Estimates, from a fitted model

For each compound: ML-estimated electrical resistivity [μΩ cm]; ML-estimated formation enthalpy [eV/atom]; ML-estimated Debye temperature [K]
HfSi0.25Ge0.75: 90, -0.79, 342
Pb$_{2}$Os$_{2}$Ge$_{7}$ (Fd$\bar{3}$m): 200, -0.03, 257
W$_{3}$Al: 32, -0.09, 431
PdTe$_{4}$Au: 120, -0.18, 185
Co$_{0.7}$Ni$_{0.3}$Ge: 56, -0.25, 388
LaV$_{2}$B$_{2}$: 80, -0.44, 449
Gd2H2C: 170, -0.64, 347
Cr$_{4}$Br: 170, -0.15, 340
La$_{2}$Fe$_{3}$: 240, -0.01, 198
Ti$_{3}$Si$_{2}$Ge: 54, -0.75, 589
VNi$_{2}$Ge (Fm$\bar{3}$m): 100, -0.33, 264
VSiP: 90, -0.63, 685
Eu$_{2}$Co$_{17}$: 38, -0.04, 354
Mg3PbN: 170, -0.51, 337
CoGdOP: 170, -2.06, 363
YCrPO: 900, -2.11, 367
W$_{2}$O: 90, -0.60, 342
Ca$_{3}$Be$_{4}$Ga$_{13}$: 31, -0.25, 369
Rh$_{1.026}$Pd$_{0.054}$Ge (P2$_{1}$3): 130, -0.55, 356
Li$_{2}$ZrY$_{2}$SiGe$_{2}$: 90, -0.77, 395
La3Mn29Si4B10: 180, -0.35, 520
SrCu$_{2}$B$_{2}$: 33, -0.12, 385
ScCr6Sn6: 180, -0.11, 347
CaGa$_{2}$Ge$_{2}$: 73, -0.39, 319
InSc$_{3}$Au$_{2}$: 39, -0.77, 249
YAgGe: 100, -0.70, 336
PrN$_{2}$: 120, -1.03, 397
CeCrSi4: 110, -0.49, 437
ZrPd6In: 23, -0.70, 324
Ti$_{2}$Se$_{3}$: 400, -1.30, 302
SmCoSbO: 140, -1.73, 293
NdNiSbO: 300, -1.80, 244